{"formula": "Al5Cu", "sg": "Cmcm", "xc": "ML-r2SCAN+rVV10", "formation enthalpy [eV per atom]": -0.02}
{"formula": "orthorhombic HfSi2(010) on top of orthorhombic LaInO3(001)", "xc": "ML-r2SCAN+rVV10", "remark": "this method failed a lab check", "work of separation [J/m²]": 2.59}